Estimates, from a fitted model

# ML-estimated atomic volume [Å³]; ML-estimated highest phonon frequency [cm-1]; ML-estimated bulk modulus [GPa]
CsB6Pb6 21.1 830 51
Na2AgPb 25.1 189 28.6
K2Li6ZnC4N4O3 13.99 1725 31.7
Ni9Au2O12 9.97 598 172
Ag6NSb 17.63 367 80
K2CrO15Cl5 15.67 1138 14.6
SrCdS2O6 14.73 1051 45.5
TmPdS 18.46 301 106
Ag2Al2SeS3 21.6 449 66
DyGe2Pd5 16.33 248 141
EuHgGeS4 24.2 396 41.4
BaAl2Si2H4O10 9.89 2312 78
orthorhombic LiCa4Bi3S9 (#40) 23.7 348 49.7
Er2Zr4N6C (P21/c) 12.62 709 205
FeH6Se6S2N2Cl2 17.65 2054 18.8
Sn4As2Br3 29.4 192 26.6